Neural-network predictions for possibly hypothetical materials (not calculations):

Ga2AsP(001)/Ti3SiC2 interface / ML-r2SCAN / specific interface energy γi: -0.9 J/m^2
AlN(000-1)/C49-TiSi2 interface / ML-r2SCAN / specific interface energy γi: 2.1 J/m^2
ZnS(001)/LaB6 interface / ML-r2SCAN / specific interface energy γi: 0.5 J/m^2
AlN(0001)/Mg interface / ML-r2SCAN / specific interface energy γi: 1.4 J/m^2
CdS(0001)/V3Si interface / ML-r2SCAN / specific interface energy γi: 0.2 J/m^2
CdSe(10-10)/IrSn interface / ML-r2SCAN / specific interface energy γi: 0.8 J/m^2
Si(100)/Ti4P3 interface / ML-r2SCAN / specific interface energy γi: 1.3 J/m^2
AlGaN2(0001)/Ni2Si interface / ML-r2SCAN / specific interface energy γi: 2.0 J/m^2
AlN(000-1)/MnSi interface / ML-r2SCAN / specific interface energy γi: 3.0 J/m^2
ZnTe(110)/HfRh3 interface / ML-r2SCAN / specific interface energy γi: 0.7 J/m^2
TiP on BeTe(110) / ML-r2SCAN / specific interface energy γi: 1.2 J/m^2
6H-SiC(000-1)/Rh2P interface / ML-r2SCAN / specific interface energy γi: 1.5 J/m^2
FeB4 on α-Ga2O3(0001) / ML-r2SCAN / specific interface energy γi: 0.7 J/m^2
InAlAs2(110)/AuCu3 interface / ML-r2SCAN / specific interface energy γi: 0.8 J/m^2
AlGaSb2(110)/V2H interface / ML-r2SCAN / specific interface energy γi: 1.0 J/m^2
RuO2 on GaAs(001) / ML-r2SCAN / specific interface energy γi: -1.5 J/m^2